{"formula": "NiOsCrS6", "sg": "No. 163", "xc": "ML-r2SCAN+U", "spin polarisation at Fermi level [%]": 55}
{"formula": "YAl2ZnRh2", "sg": "No. 8", "xc": "ML-DFT (r2SCAN)", "rms Fermi velocity [×10⁵ m/s]": 5.24}
{"formula": "Sr2MoWO8", "sg": "No. 5", "case": "H_i, in the growth that favours it most", "xc": "ML-r2SCAN with HSE06 band edges", "remark": "further charges may be stable", "formation energy with Fermi level at valence band top (charge +1) [eV]": -2.18}
{"formula": "VAsO4", "sg": "No. 14", "xc": "ML-r2SCAN+U+rVV10", "vibrational free energy (100 K) [meV/atom]": 77.8}